Surrogate-model predictions

crystal; functional; remark; result
P4/mbm V3B2(201) on P63/mmc AuSn(10-10); ML-r²SCAN+rVV10; -; work per unit area to separate the interface into two free surfaces 2.58 J m⁻²
I41/amd TiO2(112) on Cmc21 HfGeTe4(010); ML-r²SCAN+rVV10; -; work per unit area to separate the interface into two free surfaces 0.22 J m⁻²
Ta6S(001)/ferroelectric orthorhombic hafnium oxide (110) junction; ML-r²SCAN+rVV10; this method failed a lab check: work of separation; work per unit area to separate the interface into two free surfaces 2.65 J m⁻²
lithium iodide (100)/magnesium antimonate (100) junction; ML-r²SCAN+rVV10; -; work per unit area to separate the interface into two free surfaces 0.47 J m⁻²
Im-3m Ra(100) on Pm-3m HfRu(110); ML-r²SCAN+rVV10; -; work per unit area to separate the interface into two free surfaces 1.51 J m⁻²
thorium mononitride (111)/YbIn(111) junction; ML-r²SCAN+rVV10; -; work per unit area to separate the interface into two free surfaces 2.01 J m⁻²
Pnnm CrB4(100) on Fm-3m Ar(110); ML-r²SCAN+rVV10; this method failed a lab check: work of separation; work per unit area to separate the interface into two free surfaces 0.21 J m⁻²
I-4 Zr3Te(100) on I41/a SrWO4(001); ML-r²SCAN+rVV10; this method failed a lab check: work of separation; work per unit area to separate the interface into two free surfaces 1.59 J m⁻²
diiridium phosphide (111)/YCu5(10-10) junction; ML-r²SCAN+rVV10; -; work per unit area to separate the interface into two free surfaces 3.5 J m⁻²
platinum silicide (011)/molybdenum monocarbide (10-10) junction; ML-r²SCAN+rVV10; -; work per unit area to separate the interface into two free surfaces 2.64 J m⁻²
copper aluminum disulfide (101)/K2PtS2(011) junction; ML-r²SCAN+rVV10; -; work per unit area to separate the interface into two free surfaces 0.57 J m⁻²
tantalum arsenide (001)/rhombohedral germanium telluride (11-20) junction; ML-r²SCAN+rVV10; this method failed a lab check: work of separation; work per unit area to separate the interface into two free surfaces 2.67 J m⁻²
Pnma Co2Si(101) on P4/mmm FePt(100); ML-r²SCAN+rVV10; -; work per unit area to separate the interface into two free surfaces 4.81 J m⁻²
C2/m Ni3Sn4(100) on I4/mcm Co2B(101); ML-r²SCAN+rVV10; -; work per unit area to separate the interface into two free surfaces 3.6 J m⁻²
lutetium titanate (100)/lithium hydroxide (001) junction; ML-r²SCAN+rVV10; -; work per unit area to separate the interface into two free surfaces 0.75 J m⁻²
LaPt2(100)/hafnium(0001) junction; ML-r²SCAN+rVV10; -; work per unit area to separate the interface into two free surfaces 3.82 J m⁻²
tungsten diphosphide (010)/rubidium chloride (100) junction; ML-r²SCAN+rVV10; this method failed a lab check: work of separation; work per unit area to separate the interface into two free surfaces 0.25 J m⁻²
cubic tantalum nitride (100)/TiAlN2(001) [rock salt (100)] junction; ML-r²SCAN+rVV10; -; work per unit area to separate the interface into two free surfaces 1.78 J m⁻²
LuPd(110)/cubic lanthanum(111) junction; ML-r²SCAN+rVV10; -; work per unit area to separate the interface into two free surfaces 2 J m⁻²
Fm-3m NaF(100) on I4/mcm RbN3(101); ML-r²SCAN+rVV10; -; work per unit area to separate the interface into two free surfaces 0.21 J m⁻²
YPd3(111)/Zr3AlN(001) junction; ML-r²SCAN+rVV10; -; work per unit area to separate the interface into two free surfaces 3.15 J m⁻²
calcium monophosphide (10-10)/magnesium selenide (100) junction; ML-r²SCAN+rVV10; -; work per unit area to separate the interface into two free surfaces 0.98 J m⁻²
trititanium aluminide (0001)/BaCu2O2(100) junction; ML-r²SCAN+rVV10; this method failed a lab check: work of separation; work per unit area to separate the interface into two free surfaces 2.64 J m⁻²
Sc5Ge3(10-10)/Ta2AlC(0001) junction; ML-r²SCAN+rVV10; -; work per unit area to separate the interface into two free surfaces 4.05 J m⁻²
R-3m SrSn2As2(0001) on Fm-3m GeTe(100); ML-r²SCAN+rVV10; this method failed a lab check: work of separation; work per unit area to separate the interface into two free surfaces 0.37 J m⁻²
CuAu(110)/calcium oxide (100) junction; ML-r²SCAN+rVV10; this method failed a lab check: work of separation; work per unit area to separate the interface into two free surfaces 0.85 J m⁻²
ScAl3N4(010) [wurtzite (11-20)]/trigonal germanium dioxide (10-10) junction; ML-r²SCAN+rVV10; -; work per unit area to separate the interface into two free surfaces 2.91 J m⁻²
tin(100)/Mg2NF(101) junction; ML-r²SCAN+rVV10; this method failed a lab check: work of separation; work per unit area to separate the interface into two free surfaces 0.68 J m⁻²
Mo5Ge3(110)/holmium(0001) junction; ML-r²SCAN+rVV10; -; work per unit area to separate the interface into two free surfaces 3.54 J m⁻²
calcium(111) in contact with diniobium carbide (0001) (anti-CdI2 type); ML-r²SCAN+rVV10; this method has passed no lab check, and failed one on pairs that react; reversible work per unit area to separate the interface into two free surfaces 2.25 J m⁻²
mercury polonide (100)/vanadium(100) junction; ML-r²SCAN+rVV10; -; work per unit area to separate the interface into two free surfaces 2.79 J m⁻²
aluminum diboride (0001)/Ti8C5(0001) junction; ML-r²SCAN+rVV10; -; work per unit area to separate the interface into two free surfaces 6.78 J m⁻²